# Neural-network predictions for real and hypothetical materials (not simulated directly)

We ran ML-DFT (r2SCAN) on SnNi3Sb (space group P-6m2) and found that its incompressibility is 144 GPa.
We ran ML-r²SCAN+rVV10 on Sr2AsO (space group R-3m) and found that its incompressibility is 55 GPa.
We ran ML-DFT (r2SCAN) on CaIn8GaS10 (space group I4mm) and found that its incompressibility is 55 GPa.
When Ni2La3Ge8 (space group P4/mcc) is calculated with ML-DFT (r2SCAN), the incompressibility is 87 GPa.